We used a machine-learned model to estimate what the named method would give for every value below; these are not calculations or measurements. Some random noise has been added.

For one O atom in an interstitial position at the interface of Si(110) with an overlayer of MoNi3 (relaxed from COD 1522820) (remark: an idealized interface), estimated r2SCAN gives the dopant segregation energy as about -0.93 eV.
Method: estimated HSE06; property: incremental interstitial binding energy; structure: the defect in Si made by adding the Ru interstitial to a monovacancy with one Bi substituted in its first shell (remark: all defects neutral); value: 3.0 eV.
In this work, the pair binding energy for the W_i defect and an interstitial Fe atom on neighbouring sites in Si (Fd-3m) (remark: all defects neutral) at the estimated HSE06 level is 1.1 eV.
With the estimated HSE06 functional, the pair binding energy for S substituting for Se paired with interstitial N at nearest-neighbour distance in bulk 2H-WSe2 (remark: all defects neutral) works out to 0.7 eV.
